Estimated by a model fitted to DFT

We ran estimated r2SCAN+rVV10 on tetragonal MnPd(110) grown on L12 HfIr3(111) and found that its interface separation energy is 4.1 J/m2. We ran estimated r2SCAN+rVV10 on cubic SrHg(111) grown on cubic Na2Se(110) (remark: this method failed a lab check: work of separation) and found that its interface separation energy is 0.7 J/m2. We ran estimated r2SCAN+rVV10 on rhombohedral Bi2GeTe4(0001) grown on rhombohedral B(10-11) and found that its interface separation energy is 1.6 J/m2. When tetragonal Ba2TiSi2O8(100) grown on orthorhombic BaCO3(100) is calculated with estimated r2SCAN+rVV10, the interface separation energy is 1.1 J/m2. When Pm-3m HfRu(100) on P42/mnm SnO2(100) is calculated with estimated r2SCAN+rVV10 (remark: this method failed a lab check: work of separation), the interface separation energy is 5 J/m2. We ran estimated r2SCAN+rVV10 on Pm-3m YMg(110) on C2/m Nb2Se(100) and found that its interface separation energy is 2.1 J/m2. When fcc Au(111) grown on chalcopyrite ZnSnSb2(110) is calculated with estimated r2SCAN+rVV10 (remark: this method failed a lab check: work of separation), the interface separation energy is 1.5 J/m2. When P4/mmm NbRu(110) on I4/mmm BaO2(110) is calculated with estimated r2SCAN+rVV10 (remark: this method failed a lab check: work of separation), the interface separation energy is 3.9 J/m2. We ran estimated r2SCAN+rVV10 on trigonal TiSe2(0001) grown on trigonal CaMg2N2(0001) (remark: this method failed a lab check: work of separation) and found that its interface separation energy is 0.8 J/m2. We ran estimated r2SCAN+rVV10 on orthorhombic P(010) grown on trigonal Sm2O2S(0001) and found that its interface separation energy is 0.4 J/m2. When monoclinic Nb6C5(110) grown on fcc Rh(100) is calculated with estimated r2SCAN+rVV10, the interface separation energy is 4.4 J/m2. We ran estimated r2SCAN+rVV10 on cubic TiIr3(100) grown on cubic LaRu2(100) and found that its interface separation energy is 4.7 J/m2. When orthorhombic CoGe2(110) grown on rhombohedral Y2C(10-14) is calculated with estimated r2SCAN+rVV10, the interface separation energy is 2.6 J/m2. When C15 ScNi2(110) grown on orthorhombic Y3Ge4(001) is calculated with estimated r2SCAN+rVV10, the interface separation energy is 3.1 J/m2. When fcc Pb(111) grown on cubic TaIr3(100) is calculated with estimated r2SCAN+rVV10, the interface separation energy is 3.2 J/m2. We ran estimated r2SCAN+rVV10 on cubic SrMnO3(100) grown on sulvanite-type Cu3VSe4(100) and found that its interface separation energy is 1.2 J/m2.